| Formula | Theory | Remark | Predicted optical gap E_opt from Tauc extrapolation [eV] |
|---|---|---|---|
| non-crystalline P0.74Mg0.26O2.11 | ML-r2SCAN with HSE06's shift | a learned potential made the glass; this method failed a lab check | 7.39 |
| amorphous As14Sb12S74 | ML-r2SCAN with HSE06's shift | a learned potential made the glass; this method failed a lab check | 1.96 |
| amorphous Hf62Lu38 oxynitride with 50% N | ML-r2SCAN with HSE06's shift | a learned potential made the glass; this method failed a lab check | 3.24 |
| amorphous Si74Zr26 oxide | ML-r2SCAN with HSE06's shift | a learned potential made the glass; this method failed a lab check | 5.94 |
| non-crystalline Zr0.49La0.28Si0.23O1.86 | ML-r2SCAN with HSE06's shift | a learned potential made the glass; this method failed a lab check | 5.41 |
| non-crystalline Ge0.42Si0.14Te0.44 | ML-r2SCAN with HSE06's shift | a learned potential made the glass; this method failed a lab check | 0.54 |
| non-crystalline lanthanum aluminum hafnium zirconium oxynitride (Al/(La+Al+Hf+Zr) = 0.22, Hf/(La+Al+Hf+Zr) = 0.18, Zr/(La+Al+Hf+Zr) = 0.17, N/(N+O) = 0.22) | ML-r2SCAN with HSE06's shift | a learned potential made the glass; this method failed a lab check | 3.78 |
| non-crystalline indium zinc oxynitride (Zn/(In+Zn) = 0.28, N/(N+O) = 0.89) | ML-r2SCAN with HSE06's shift | a learned potential made the glass; this method failed a lab check | 1.39 |
| non-crystalline Si0.79Ba0.1Al0.11O1.84 | ML-r2SCAN with HSE06's shift | a learned potential made the glass; this method failed a lab check | 6.77 |
| non-crystalline Ti0.41Si0.12Se0.47 | ML-r2SCAN with HSE06's shift | a learned potential made the glass; this method failed a lab check | 2.14 |
| non-crystalline Zr0.72Si0.22B0.06O1.97 | ML-r2SCAN with HSE06's shift | a learned potential made the glass; this method failed a lab check | 5.28 |
| amorphous Si79Zn11B10 oxide | ML-r2SCAN with HSE06's shift | a learned potential made the glass; this method failed a lab check | 6.03 |
| non-crystalline Hf0.74Sr0.14Si0.12O1.86 | ML-r2SCAN with HSE06's shift | a learned potential made the glass; this method failed a lab check | 5.63 |
| non-crystalline Si0.43Al0.29B0.28O1.715 | ML-r2SCAN with HSE06's shift | a learned potential made the glass; this method failed a lab check | 7.00 |
| amorphous Nb46La26Al17Ti11 oxide | ML-r2SCAN with HSE06's shift | a learned potential made the glass; this method failed a lab check | 4.41 |
| non-crystalline aluminum magnesium oxynitride (Mg/(Al+Mg) = 0.05, N/(N+O) = 0.5) | ML-r2SCAN with HSE06's shift | a learned potential made the glass; this method failed a lab check | 4.07 |
| non-crystalline Si0.19Te0.42Se0.39 | ML-r2SCAN with HSE06's shift | a learned potential made the glass; this method failed a lab check | 1.05 |
| amorphous Mo85Hf12Ta3 oxide | ML-r2SCAN with HSE06's shift | a learned potential made the glass; this method failed a lab check | 3.96 |
| non-crystalline Si0.1As0.52Sb0.38 | ML-r2SCAN with HSE06's shift | a learned potential made the glass; this method failed a lab check | 0.50 |
| non-crystalline Al0.52Ti0.31Si0.17O1.74 | ML-r2SCAN with HSE06's shift | a learned potential made the glass; this method failed a lab check | 4.38 |
| non-crystalline Si0.34S0.66 | ML-r2SCAN with HSE06's shift | a learned potential made the glass; this method failed a lab check | 3.49 |
| non-crystalline Te0.63Ba0.19Sn0.18O1.81 | ML-r2SCAN with HSE06's shift | a learned potential made the glass; this method failed a lab check | 3.66 |
| amorphous Ta83Ti17 oxide | ML-r2SCAN with HSE06's shift | a learned potential made the glass; this method failed a lab check | 4.46 |
| non-crystalline In0.48Ge0.27As0.25 | ML-r2SCAN with HSE06's shift | a learned potential made the glass; this method failed a lab check | 0.42 |
| amorphous Hf45Ta43Si12 oxide | ML-r2SCAN with HSE06's shift | a learned potential made the glass; this method failed a lab check | 4.94 |
| non-crystalline Ge0.08Sb0.34Se0.11S0.47 | ML-r2SCAN with HSE06's shift | a learned potential made the glass; this method failed a lab check | 1.68 |
| amorphous Al50Ba22B21Si7 oxide | ML-r2SCAN with HSE06's shift | a learned potential made the glass; this method failed a lab check | 5.96 |
| non-crystalline Hf0.44Si0.37La0.19O1.905 | ML-r2SCAN with HSE06's shift | a learned potential made the glass; this method failed a lab check | 5.96 |
| amorphous Ta36Ge34Nb30 oxide | ML-r2SCAN with HSE06's shift | a learned potential made the glass; this method failed a lab check | 4.56 |
| non-crystalline La0.58Zr0.33Ta0.09O1.755 | ML-r2SCAN with HSE06's shift | a learned potential made the glass; this method failed a lab check | 5.13 |
| non-crystalline Si0.34Al0.32Ti0.18Zn0.16O1.68 | ML-r2SCAN with HSE06's shift | a learned potential made the glass; this method failed a lab check | 4.51 |
| non-crystalline Ga0.72Si0.19Al0.09O1.595 | ML-r2SCAN with HSE06's shift | a learned potential made the glass; this method failed a lab check | 3.89 |